ML-r2SCAN meta-GGA gives VTaO₅ (space group Pnma, #62) a Poisson's ratio (μ) of 0.328.